Estimates, from a fitted model

Table. ML-estimated static dielectric constant.
germanium carbide is 10.1
CeHSeO5 is 8.9
Tb8Re2As2O21 is 15.7
Nb2Co0.1Cu0.9O6 is 23.5
BaGd3Ag5O8 is 15.0
Cs2KAsS4 (P2_1/m, no. 11) is 7.6
K3CdO3 is 8.4
Co2CdO4 is 10.3